Machine-learning estimates, not calculations

film of trigonal TiSe2 (0001) on perovskite GdGaO3 (100) | ML-predicted r²SCAN+rVV10 (remark: this method failed a lab check: work of separation) | work of separation: 0.53 J/m²
film of cubic AgCl (100) on monoclinic As2Te3 (100) | ML-predicted r²SCAN+rVV10 | work of separation: 0.38 J/m²
film of body-centered tetragonal In (110) on tetragonal Hf5Te4 (110) | ML-predicted r²SCAN+rVV10 | work of separation: 0.96 J/m²
R-3c NdAlO3(10-14) on F-43m SiGe(110) | ML-predicted r²SCAN+rVV10 | work of separation: 1.61 J/m²
C2/c BiVO4(11-1) on Pmn21 AgCu2PS4(010) | ML-predicted r²SCAN+rVV10 | work of separation: 0.45 J/m²
film of tetragonal TiAl3 (001) on hexagonal Co (10-10) | ML-predicted r²SCAN+rVV10 | work of separation: 4.23 J/m²
film of cubic HoTl (100) on tetragonal SrNb4O6 (001) | ML-predicted r²SCAN+rVV10 | work of separation: 2.49 J/m²
film of cubic ScPt (111) on orthorhombic CsO (011) | ML-predicted r²SCAN+rVV10 (remark: this method failed a lab check: work of separation) | work of separation: 0.61 J/m²
film of cubic NbC (100) on cubic SrMg (111) | ML-predicted r²SCAN+rVV10 | work of separation: 1.6 J/m²
Im-3m Na(110) on P-3m1 CaCd2P2(0001) | ML-predicted r²SCAN+rVV10 (remark: this method failed a lab check: work of separation) | work of separation: 0.67 J/m²
film of hexagonal ZrB2 (10-11) on cubic HfC (100) | ML-predicted r²SCAN+rVV10 | work of separation: 2.62 J/m²
film of tetragonal Sr4As2O (001) on monoclinic MgWO4 (110) | ML-predicted r²SCAN+rVV10 | work of separation: 1.03 J/m²
film of cubic TmMg (100) on orthorhombic PtGe2 (010) | ML-predicted r²SCAN+rVV10 | work of separation: 3.25 J/m²
film of orthorhombic BaGeO3 (001) on rhombohedral GeTe (11-20) | ML-predicted r²SCAN+rVV10 | work of separation: 0.45 J/m²
film of cubic HfN (100) on hexagonal MoS2 (0001) | ML-predicted r²SCAN+rVV10 (remark: this method failed a lab check: work of separation) | work of separation: 1.21 J/m²
Amm2 KNbO3(100) on I-42m Cu2CdSnTe4(001) | ML-predicted r²SCAN+rVV10 | work of separation: 0.34 J/m²
P-6m2 MoC(10-10) on P213 FeSi(110) | ML-predicted r²SCAN+rVV10 (remark: this method failed a lab check: work of separation) | work of separation: 4.1 J/m²
film of tetragonal ZrO2 (001) on triclinic CaGe2O5 (10-1) | ML-predicted r²SCAN+rVV10 | work of separation: 1.98 J/m²
film of orthorhombic FeB (110) on B1 NaI (100) | ML-predicted r²SCAN+rVV10 (remark: this method failed a lab check: work of separation) | work of separation: 0.3 J/m²
film of cementite-type Cr3C (011) on cubic Nb3Ge (100) | ML-predicted r²SCAN+rVV10 | work of separation: 4.91 J/m²
film of cubic PbSe (110) on cubic La2Hf2O7 (110) | ML-predicted r²SCAN+rVV10 | work of separation: 0.49 J/m²
film of cubic MgAu (111) on monoclinic Y2SiO5 (11-1) | ML-predicted r²SCAN+rVV10 (remark: this method failed a lab check: work of separation) | work of separation: 1.4 J/m²
Cmmm Ta5B6(010) on P42/mnm TiO2(100) | ML-predicted r²SCAN+rVV10 (remark: this method failed a lab check: work of separation) | work of separation: 1.41 J/m²
R-3m CdCN2(01-12) on P4/nmm Bi2OS2(001) | ML-predicted r²SCAN+rVV10 | work of separation: 0.41 J/m²